Within ML-r2SCAN+rVV10, At1 Fr3 O4 [Imm2, #44] is found to have a κ_L (avg., isotopically pure, 300 K, r2SCAN-BTE) of 0.63 W/mK.

Within ML-r²SCAN, B2 Cu3 Li3 Se12 Zr3 [P-1, #2] (temperature: 300 K) is found to have a lattice contribution to thermal conductivity in the isotopically pure limit of 1.09 W/mK.

C11H14N2O3 [P1, #1] (temperature: 300 K) was studied in ML-r²SCAN, where its lattice contribution to thermal conductivity in the isotopically pure limit equals 1.52 W/mK.

mercury gallium selenide [I-4, #82] was studied in ML-r2SCAN+rVV10, where its κ_L (avg., isotopically pure, 300 K, r2SCAN-BTE) equals 2.14 W/mK.

Within ML-r2SCAN+rVV10, Se5 Sr2 Y2 [Pnma, #62] (temperature: 300 K) is found to have a lattice contribution to thermal conductivity in the isotopically pure limit of 1.75 W/mK.

Within ML-r2SCAN+rVV10, Bi3 Na1 S5 [C2/c, #15] (temperature: 300 K) is found to have a lattice contribution to thermal conductivity in the isotopically pure limit of 0.98 W/mK.

Co3 La1 S6 [C2/m, #12] (temperature: 300) was studied in ML-r²SCAN, where its κ_L (avg., isotopically pure, 300 K, r2SCAN-BTE) equals 10.8 W/mK.

Within ML-r²SCAN, Ba2CdCuGe4O12 [P21] (at 300 K) is found to have a lattice contribution to thermal conductivity in the isotopically pure limit of 1.29 W/mK.